Output of a DFT surrogate for real and hypothetical materials (not simulated directly)

## orthorhombic CaNb$_2$O$_4$(001) surface (Pmna), from the bulk band edges
ML-r2SCAN results
ionization energy: 2.69 eV

## triclinic C$_{11}$H$_{13}$N$_5$O$_5$(120) surface (P1), from the bulk band edges
ML-r2SCAN results
ionization energy: 5.93 eV

## AsGeTe3 (P-31m), (0001) surface, from the bulk band edges
ML-HSE06 results
ionization energy: 4.92 eV

## triclinic CuSc$_2$Hf$_2$N$_5$(110) surface (P$\bar{1}$), from the bulk band edges
ML-r2SCAN results
ionization energy: 3.86 eV

## LaVPdO6 (P-31c), (21-31) surface, from the bulk band edges
ML-HSE06 results
ionization energy: 7.50 eV

## monoclinic K$_2$(OH)Br(201) surface (P2$_1$/m), from the bulk band edges
ML-r2SCAN results
ionization energy: 5.29 eV

## monoclinic RbNbO$_2$F$_2$(100) surface (Pc), from the bulk band edges
ML-HSE06 results
ionization energy: 5.53 eV

## trigonal BiMgIO$_6$(0001) surface (P312), from the bulk band edges
ML-r2SCAN results
ionization energy: 5.39 eV

## monoclinic Re$_2$SeS$_3$(40$\bar{1}$) surface (C2/m), from the bulk band edges
ML-r2SCAN+rVV10 results
ionization energy: 5.36 eV

## triclinic C$_2$H$_4$PdN$_8$O$_2$(100) surface (P$\bar{1}$), from the bulk band edges
ML-r2SCAN+rVV10 results
ionization energy: 6.01 eV

## rhombohedral Ba$_2$SrB$_6$O$_{12}$(10$\bar{1}$10) surface (R$\bar{3}$c), from the bulk band edges
ML-HSE06 results
ionization energy: 7.38 eV

## triclinic SrNb$_2$Cu$_3$Ni$_3$O$_{12}$(010) surface (P$\bar{1}$), from the bulk band edges
ML-r2SCAN results
ionization energy: 5.48 eV

## rhombohedral Bi$_{16}$Sc$_{15}$MoO$_{48}$(11$\bar{2}$3) surface (R3), from the bulk band edges
ML-HSE06 results
ionization energy: 4.78 eV

## orthorhombic Cd$_2$BiAsO$_6$(510) surface (Cmc2$_1$), from the bulk band edges
ML-r2SCAN results
ionization energy: 6.61 eV

## Cu2GaSiTe4 (P-1), (001) surface, from the bulk band edges
ML-r2SCAN+rVV10 results
ionization energy: 4.71 eV

## trigonal Mg(OH)$_2$(10$\bar{1}$0) surface (P$\bar{3}$m1), from the bulk band edges
ML-HSE06 results
ionization energy: 6.17 eV